Estimates, from a fitted model

# ML-estimated thermal conductivity [W m⁻¹ K⁻¹]; ML-estimated formation enthalpy [eV/at.]; ML-estimated Debye temperature [K]
Y₄O₇, 12 -3.80 488
arsenic(III) fluoride (AsF₃), 1.3 -2.19 186
Al₅Pr₃O₁₂, 7.7 -3.61 619
YRbBr₄, 0.74 -2.15 133
C₀.₅Ge₀.₅, 536 0.12 741
RhGa₂, 22 -0.57 356
K4Cu2Pd2SbF15, 1.1 -2.29 267
MnI₄, 0.9 -0.43 118
RbLuW₂O₈, 2.7 -2.68 292
Ga2Ag2Se3O, 0.58 -0.71 201
Li₁.₆Na₀.₄Eu₁.₈₆Nb₃O₁₀, 1.9 -3.01 459
NdBi₃S₆, 0.68 -0.82 217
ZrClSn, 11 -1.20 281